ML estimates for possibly hypothetical materials (not simulated directly):

[ML-r2SCAN+rVV10] Rb₆I₅F (C2/m, no. 12): estimated minimum vertical band gap in the presence of SOC = 4.07 eV
[ML-r2SCAN+rVV10] Cs₂Sb₄Te₇ (P2₁/c, no. 14): estimated minimum vertical band gap in the presence of SOC = 0.75 eV
[ML-DFT-HSE06] SnSrSi₂O₇ (P4̄, no. 81): estimated minimum vertical band gap in the presence of SOC = 5.52 eV
[ML-DFT-r2SCAN] monoclinic NbSmO₄ (remark: 4f levels left out): estimated minimum vertical band gap in the presence of SOC = 4.36 eV
[ML-DFT-r2SCAN] BiPbO₂At (I4mm, no. 107): estimated minimum vertical band gap in the presence of SOC = 0.82 eV
[ML-DFT-r2SCAN] UKSbO₆ (Imma, no. 74): estimated minimum vertical band gap in the presence of SOC = 1.75 eV
[ML-DFT-HSE06] IrBiCd₂O₈ (Cmmm, no. 65): estimated minimum vertical band gap in the presence of SOC = 1.11 eV
[ML-DFT-HSE06] IrN₅H₁₂TeCl₃ (R32, no. 155): estimated minimum vertical band gap in the presence of SOC = 2.21 eV
[ML-r2SCAN+rVV10] Ru3SeBr6Cl (P3m1): estimated minimum vertical band gap in the presence of SOC = 0.37 eV
[ML-DFT-r2SCAN] Y₂CSe (R3m, no. 160): estimated minimum vertical band gap in the presence of SOC = 0.75 eV
[ML-DFT-HSE06] SbSH (P6₃/mmc, no. 194): estimated minimum vertical band gap in the presence of SOC = 1.51 eV
[ML-DFT-HSE06] LaGdHf2O7 (Imma): estimated minimum vertical band gap in the presence of SOC = 5.52 eV
[ML-DFT-HSE06] Mg5Te4S (P3m1): estimated minimum vertical band gap in the presence of SOC = 2.26 eV
[ML-DFT-r2SCAN] Al₁₆Si₇GeSe₈ (Cc, no. 9): estimated minimum vertical band gap in the presence of SOC = 1.43 eV
[ML-DFT-HSE06] URbSbO₆ (Imma, no. 74): estimated minimum vertical band gap in the presence of SOC = 3.25 eV
[ML-DFT-HSE06] PuAgYS₄ (Imma, no. 74): estimated minimum vertical band gap in the presence of SOC = 1.31 eV